1. Zn2Si2SbAs3 (C2), Sn on Sb's site: ML-HSE (remark: further charges may be stable) transition level above valence band (0/-1) 0.25 eV